A fitted model's guesses for known or invented materials

Mo4GaO4 (P-4m2), (001) surface; ML-DFT (r2SCAN); ΔE_N* (r2SCAN) 0.21 eV
amorphous 75.4SnO2–14.7WO3–4.7In2O3–5.2MgO (mol%); ML-r²SCAN+rVV10 (remark: a learned potential made the glass); formation energy -1.86 eV atom⁻¹
amorphous Ge0.93Ta0.07O1.8N0.157; ML-DFT (r2SCAN) (remark: a learned potential made the glass); formation energy -2.04 eV atom⁻¹
BaCuCrS3 (P2_1/m), neutral barium vacancy, Ba-rich; ML-DFT (r2SCAN); defect formation enthalpy ΔHf 4.87 eV
PbCu7W8O32 (C2); ML-r²SCAN+U; formation energy from the elements -1.76 eV atom⁻¹
trigonal NiTe2(0001) deposited on hexagonal YCu5(0001); ML-r²SCAN+rVV10 (remark: this method failed a lab check); work of separation per unit area 1.90 J m-2
SrNi2(AsO4)2 (R-3); ML-DFT (r2SCAN); elastic shear modulus 43.4 GPa
AgNb13O33 (C2); ML-DFT (r2SCAN); electronic part of the relative permittivity at the r²SCAN level 5.51